Approximate values from a learned model (not first-principles results):

We ran ML-r2SCAN+rVV10 with HSE06 band edges on the Br(Te) defect in Cd1 Er1 K1 Te3 (Cmcm) (growth conditions most conducive to defect formation) (remark: further charges may be stable) and found that its formation energy with Fermi level in mid gap is 0.82 eV. When ordered SrIrAl1.5Ga0.5 (Cm) is calculated with ML-r2SCAN, the estimated band gap is 0.00 eV. We ran ML-r2SCAN+rVV10 with HSE06 band edges on hexagonal CrSb(10-10)/orthorhombic GeS(100) (remark: this method failed a lab check) and found that its electron barrier is 1.04 eV. When Cr3 F18 Fr6 K1 Rb2 (P31c) is calculated with ML-HSE06, the electronic permittivity is 2.30. We ran ML-r2SCAN on CeGe7O16 (P-1) and found that its mean lattice thermal conductivity with one isotope of each element at 300 K by the Boltzmann equation in r2SCAN is 9.3 W/(m K). When R-3m Ba3V2O8(0001) on Imma BaAg2(011) is calculated with ML-r2SCAN+rVV10 (remark: this method failed a lab check), the work of separation is 0.79 J/m². We ran ML-r2SCAN on ordered In0.5Ga0.5Br2 (Cmme) and found that its estimated band gap is 3.13 eV. When the (110) surface of Mg2 Pt3 Sc1 (P4/mmm) is calculated with ML-r2SCAN, the work function is 4.10 eV. When La2ZrO5 (Pnma) (at 300 K) is calculated with ML-r2SCAN, the isotopically pure lattice thermal conductivity is 3.6 W/(m K). When the (001) surface of C4 Co1 Y5 (C2/m) is calculated with ML-r2SCAN, the work function is 2.93 eV. We ran ML-r2SCAN with hybrid band edges on an amorphous Sr0.8Ga0.2O1.1/1L-MoS2 gate stack (remark: a learned potential made the glass; this method failed a lab check) and found that its electron barrier is 3.02 eV. When CsBiS2 (R-3m) is calculated with ML-r2SCAN, the static permittivity is 52.9.